| Crystal | Space group | Theory | Result |
|---|---|---|---|
| Sr2ScPt4Ge3 | P-4m2 | ML-DFT-r2SCAN | states at Fermi level 0.478 per eV per atom |
| Ca5Mn5Bi | P-6m2 | ML-DFT-r2SCAN | wavelength (dip in reflectance) 491 nm |
| Sr12Co10O27 | P1 | ML-r²SCAN+U shifted to the HSE06 gap | efficiency of an ideal solar cell 0.5 μm thick by direct absorption 9.0 % |
| trigonal Sr$_{2}$Ag$_{6}$In | P$\bar{3}$m1 | ML-DFT-r2SCAN | lowest plasma frequency 4.19 eV |